# Learned estimates of DFT results

Mo4UNa6S18(20-1) surface [Pm] by ML-DFT-r2SCAN -> valence band maximum below the vacuum level 5.23 eV
BaSrAgGe [F-43m] by ML-DFT-r2SCAN -> bulk elastic modulus 34.0 GPa
InSbS [P3m1] by ML-r²SCAN+rVV10 -> bulk elastic modulus 27.4 GPa
Ni3Sr4O10(301) surface [I4/mmm] by ML-r²SCAN+rVV10 -> E_surf 1.20 J/m^2
Cu2Si5Pb5 [P21/c] by ML-DFT-r2SCAN -> formation energy per atom 0.11 eV atom⁻¹
junction between Si0.03125Ge0.96875 and In0.3125Al0.6875As0.4375P0.5625 (substrate: GaAs(110)) by ML-HSE06 + spin-orbit coupling (remark: this method failed a lab check) -> valence band offset of the first layer with respect to the second layer 1.19 eV
AlTi3GeSi4(001) surface [I4_1/amd] by ML-RPBE -> RPBE Ead(CO) -0.86 eV
crystalline Mo3TiC4 on amorphous HfSiO4 by ML-DFT-r2SCAN (remark: a learned potential made the glass) -> unrelaxed Wad 0.76 J/m^2